Estimated by a model fitted to DFT

ordered Hf<sub>0.5</sub>Zr<sub>0.5</sub>O<sub>2</sub> in Pc, complex of sodium at an interstitial site and sodium at an interstitial site (Na<sub>i</sub>–Na<sub>i</sub>), atomically ordered alloy by surrogate HSE06 (remark: shallow levels aren't counted) → trap level E<sub>t</sub> − E<sub>v</sub> (2+/0) 5.05 eV
cubic O<sub>3</sub>Sc<sub>2</sub>, complex of a calcium substitutional on scandium and chlorine at an interstitial site (Ca<sub>Sc</sub>–Cl<sub>i</sub>) by estimated HSE06 (remark: shallow levels aren't counted) → acceptor ionization energy (0/-) 3.28 eV
c-BN, complex of a strontium substitutional on boron and chlorine at an interstitial site (Sr<sub>B</sub>–Cl<sub>i</sub>) by ML-estimated HSE06 (remark: shallow levels aren't counted) → trap level E<sub>t</sub> − E<sub>v</sub> (-/2-) 4.89 eV
monoclinic O<sub>2</sub>Zr in P2<sub>1</sub>/c, complex of a silver substitutional on zirconium and a hafnium substitutional on zirconium (Ag<sub>Zr</sub>–Hf<sub>Zr</sub>) by estimated HSE06 (remark: shallow levels aren't counted) → acceptor ionization energy (0/-) 0.92 eV
ceria (CeO2) in Fm-3m, F on O's site next to Ti on Ce's site by ML-predicted HSE06 (remark: shallow levels aren't counted) → trap level E<sub>t</sub> − E<sub>v</sub> (2+/+) 0.62 eV
α-Al<sub>2</sub>O<sub>3</sub> in R-3c, complex of a fluorine substitutional on oxygen and a sulfur substitutional on oxygen (F<sub>O</sub>–S<sub>O</sub>) by ML-HSE06 (remark: shallow levels aren't counted) → trap level E<sub>t</sub> − E<sub>v</sub> (3+/2+) 1.27 eV
2H-MoS<sub>2</sub> in P6<sub>3</sub>/mmc, complex of a titanium substitutional on molybdenum and copper at an interstitial site (Ti<sub>Mo</sub>–Cu<sub>i</sub>) by ML-HSE06 (remark: shallow levels aren't counted) → acceptor ionization energy (0/-) 0.2 eV
monoclinic HfO<sub>2</sub> in P2<sub>1</sub>/c, complex of a beryllium substitutional on hafnium and an oxygen vacancy defect (Be<sub>Hf</sub>–Vac<sub>O</sub>) by surrogate HSE06 (remark: shallow levels aren't counted) → trap level E<sub>t</sub> − E<sub>v</sub> (-/2-) 5.04 eV
MgO in Fm-3m, As on Mg's site next to interstitial Ni by ML-HSE06 (remark: shallow levels aren't counted) → trap level E<sub>t</sub> − E<sub>v</sub> (-/2-) 6.26 eV
ZB InP, complex of an arsenic substitutional on phosphorus and an indium vacancy defect (As<sub>P</sub>–Vac<sub>In</sub>) by ML-predicted HSE06 (remark: shallow levels aren't counted) → trap level E<sub>t</sub> − E<sub>v</sub> (2-/3-) 1.14 eV
argutite (GeO<sub>2</sub>), complex of an oxygen vacancy defect and copper at an interstitial site (Vac<sub>O</sub>–Cu<sub>i</sub>) by ML-predicted HSE06 (remark: shallow levels aren't counted) → trap level E<sub>t</sub> − E<sub>v</sub> (+/0) 3.62 eV
β-N<sub>4</sub>Si<sub>3</sub> in P6<sub>3</sub>/m, complex of silicon on the nitrogen site and an yttrium substitutional on silicon (Si<sub>N</sub>–Y<sub>Si</sub>) by ML-HSE06 (remark: shallow levels aren't counted) → trap level E<sub>t</sub> − E<sub>v</sub> (3+/2+) 1.24 eV
tetragonal SrTiO3 in I4/mcm, K on Ti's site next to interstitial Fe by ML-HSE06 (remark: shallow levels aren't counted) → trap level E<sub>t</sub> − E<sub>v</sub> (3+/2+) 0.69 eV
cubic Y2O3 in Ia-3, interstitial Co next to interstitial Na by surrogate HSE06 (remark: shallow levels aren't counted) → trap level E<sub>t</sub> − E<sub>v</sub> (3+/2+) 2.06 eV
diamond cubic Si in Fd-3m, interstitial Cr next to interstitial vanadium (V, which isn't a vacancy) by ML-predicted HSE06 (remark: shallow levels aren't counted) → trap level E<sub>t</sub> − E<sub>v</sub> (+/0) 1.06 eV
hexagonal La<sub>2</sub>O<sub>3</sub>, complex of chlorine at an interstitial site and chromium at an interstitial site (Cl<sub>i</sub>–Cr<sub>i</sub>) by ML-HSE06 (remark: shallow levels aren't counted) → trap level E<sub>t</sub> − E<sub>v</sub> (+/0) 3.04 eV
4H-SiC in P63mc, As on Si's site next to interstitial Si by surrogate HSE06 (remark: shallow levels aren't counted) → acceptor ionization energy (0/-) 2.52 eV